Machine-learning estimates for materials that may not exist

With ML-DFT-r2SCAN, we obtain for Cu2Pd2Zr [C2/m] (remark: probably metallic, and in good metals electrons carry most of the heat) a minimum lattice thermal conductivity of 0.87 W m-1 K-1.